- Y2Ti2SbAsO12 (space group No. 163): ML-r2SCAN meta-GGA conduction-band effective mass 2.0 m₀
- Zn2CuAg3H6F4 (space group No. 2): ML-r2SCAN meta-GGA conduction-band effective mass 0.6 m₀
- K2HgSnS4 (space group No. 5): ML-r2SCAN+rVV10 conduction-band effective mass 0.4 m₀
- RbRuO(AsO4) (space group C2/c): ML-r2SCAN meta-GGA conduction-band effective mass 1.3 m₀
- Ca3NbVFe3O12 (space group No. 2): ML-r2SCAN meta-GGA conduction-band effective mass 4 m₀
- ordered PbIn1.875Al0.125O5 (space group No. 8): ML-r2SCAN meta-GGA conduction-band effective mass 0.22 m₀
- Sr6Mg6PoTe4PbO27 (space group No. 9): ML-r2SCAN+rVV10 conduction-band effective mass 1.2 m₀
- CdSb2F12 (space group No. 9): ML-r2SCAN+U+rVV10 conduction-band effective mass 0.7 m₀
- LiCuTe2Mo3S2 (space group No. 1): ML-r2SCAN meta-GGA conduction-band effective mass 1.5 m₀
- Cs5NaO2Se (space group No. 123): ML-r2SCAN+rVV10 conduction-band effective mass 0.5 m₀
- Rb4Si5O12 (space group No. 225): ML-r2SCAN+rVV10 conduction-band effective mass 0.5 m₀
- C3H8N10O (space group No. 2): ML-r2SCAN+rVV10 conduction-band effective mass 10 m₀
- Y2Mo3O12 (space group Pbcn): ML-r2SCAN meta-GGA conduction-band effective mass 1.9 m₀
- CsBiPbSe4 (space group No. 14): ML-r2SCAN+rVV10 conduction-band effective mass 0.3 m₀
- Cs3VCl6 (space group No. 14): ML-r2SCAN+U+rVV10 conduction-band effective mass 29 m₀
- CdBeSeS (space group No. 9): ML-r2SCAN+rVV10 conduction-band effective mass 0.23 m₀
- Li2CuScN2 (space group No. 115): ML-r2SCAN meta-GGA conduction-band effective mass 0.6 m₀
- potassium orthophosphate (space group No. 13): ML-r2SCAN meta-GGA conduction-band effective mass 0.5 m₀
- FrCsCl4 (space group No. 139): ML-r2SCAN+rVV10 conduction-band effective mass 2.5 m₀
- Bi3MnS6 (space group No. 11): ML-HSE06 with spin-orbit coupling where it matters conduction-band effective mass 1.2 m₀
- C18H13SO (space group C2/c): ML-r2SCAN+rVV10 conduction-band effective mass 5 m₀
- SrAuO2 (space group No. 12): ML-r2SCAN meta-GGA conduction-band effective mass 0.9 m₀
- Ba3La9As9PbS4 (space group No. 1): ML-r2SCAN+rVV10 conduction-band effective mass 0.5 m₀
- C6H8N4O6S2 (space group No. 15): ML-r2SCAN meta-GGA conduction-band effective mass 5 m₀
- ordered Rb0.5Na1.5AgAs (space group No. 6): ML-r2SCAN+rVV10 conduction-band effective mass 0.27 m₀
- HfTiO4 (space group P-421m): ML-r2SCAN meta-GGA conduction-band effective mass 2.3 m₀
- SiBTe2S (space group No. 33): ML-r2SCAN meta-GGA conduction-band effective mass 0.6 m₀
- Fr2NiRh2Se6 (space group No. 12): ML-r2SCAN meta-GGA conduction-band effective mass 1.0 m₀
- Rb2MnSnS4 (space group C2): ML-r2SCAN+rVV10 conduction-band effective mass 1.0 m₀
- Nb3Se5Cl7 (space group No. 11): ML-r2SCAN+rVV10 conduction-band effective mass 2.8 m₀
- In6Ni3Ge3W2O24 (space group P-1): ML-r2SCAN+U conduction-band effective mass 0.4 m₀
- barium tetragermanate (space group No. 188): ML-r2SCAN meta-GGA conduction-band effective mass 0.4 m₀